All values below are estimates from a machine-learned model of what the named method would give, not calculations or measurements. Some random noise has been added.

Note on a substitutional Pd dopant adjacent to a substitutional In dopant in α-Ge: binding energy E_b (neutral pair from neutral constituents, positive = bound) with estimated hybrid DFT (HSE06) is 0.4 eV.
The value we adopt for the estimated DFT (r2SCAN) segregation energy (negative when the best interface site is more stable than a site inside the semiconductor) of the Sc_i defect at the buried interface of a-Hf2La2O7-covered Si(100) (remark: an idealized interface; a learned potential made the glass) is about -3.0 eV.
According to estimated hybrid DFT (HSE06), the binding energy (positive if they attract) (between neutral defects) for H on Ge's site next to Sn on Ge's site in diamond-cubic Ge (Fd-3m) equals 0.79 eV.
In estimated DFT (r2SCAN), the segregation energy (best interface site versus semiconductor bulk, negative values favour pile-up) associated with a substitutional Zn atom at the junction of Ni and Si(100) (remark: an idealized interface) is about -1.8 eV.
In estimated hybrid DFT (HSE06), the binding energy of the complex (neutral pair from neutral constituents, > 0 is attractive) associated with the hydrogen-nitrogen pair (HAs–NAs) in zinc-blende aluminum arsenide (F-43m) is about 0.4 eV.
